Neural-network predictions for known or invented materials (not calculations).

With ML-DFT-r2SCAN, we obtain for Ca5Sb3/3C-SiC(110) a specific interface energy γi of 2.01 J/m^2.